Approximate values from a learned model for materials that may not exist:

ML-DFT (r2SCAN) gives Sr2Sc3Nb2Al9Pd2 (P3m1) a plasma frequency of 2.3 eV.
ML-DFT (r2SCAN) predicts that Ba2Sc2Se5 (P-3m1) has an electronic permittivity by r2SCAN of 6.5.
ML-r²SCAN with HSE06 band edges predicts that an aluminum-on-zinc substitution (Al_Zn) in ZnSiAsP (Cc, no. 9) (remark: further charges may be stable) has a transition level above valence band (+1/0) of 1.8 eV.
ML-DFT (r2SCAN) gives the (0001) surface of Hf3O2C2 (R-3m) a work function of 4.7 eV.
ML-DFT (r2SCAN) gives CaGaON (Pmc2₁, no. 26) (at a temperature of 300 K) an isotopically pure lattice thermal conductivity of 12 W/(m K).
ML-r²SCAN and HSE06 predicts that K₂YF₅ (potassium yttrium pentafluoride) (Pnma, no. 62) has a static dielectric constant of 7.
ML-DFT (r2SCAN) predicts that Hf₄N₂BiTe (P6̄m2, no. 187) has a shear modulus of 66 GPa.
ML-r²SCAN with hybrid band edges gives Ga₀.₉Sr₀.₁O₁.₄₅/SiGe (remark: a learned potential made the glass; this method failed a lab check) an electron barrier of 0.0 eV.
ML-r²SCAN+rVV10 gives BaSb₂B₂O₇ (Cc, no. 9) an electron effective mass of 1.1 m_e.
ML-DFT (r2SCAN) predicts that a (001)-oriented ZrTa₂Zn surface (Pbca, no. 61) has a surface energy of 1.8 J/m2.
ML-DFT (r2SCAN) gives Na₉TiZnSb₅ (P2₁/m, no. 11) an estimated band gap of 0.9 eV.
ML-r²SCAN+rVV10 gives NaNpI₆ (Cmmm, no. 65) a hole mass of 1.7 m_e.
ML-HSEsol predicts that Tl2ThBr6 (C2/c) has a formation energy of -1.5 eV/atom.
ML-HSE06 + spin-orbit coupling predicts that the CdSe₁₋ₓTeₓ (x = 0.8125)–Hg₀.₃₇₅Cd₀.₆₂₅Se₀.₅₆₂₅Te₀.₄₃₇₅ heterointerface on CdTe(110) (remark: this method failed a lab check) has a hole barrier from the first layer into the second of -0.1 eV.
ML-DFT (r2SCAN) gives a V₃Si/β-Ga₂O₃(100) Schottky contact an interface energy of -0.1 J/m².
ML-r²SCAN+rVV10, quasi-harmonic to first order gives Sc8ThSi2S9 (C2/m) a mean linear thermal expansion at 300 K by r2SCAN of 10 10⁻⁶/K.